## LaGe₂O₂(PO₄) [C2], (201̄) facet
ML-r²SCAN results
γ_surf: 0.50 J/m²

## Co₃Ag [Pm3̄n], (100) facet
ML-r²SCAN results
γ_surf: 1.56 J/m²